# Neural-network predictions for possibly hypothetical materials

We ran ML-r2SCAN+rVV10 on V_{Pb}^× in PbCaCS in Cm (in the lead-rich limit) and found that its formation enthalpy is 1.41 eV.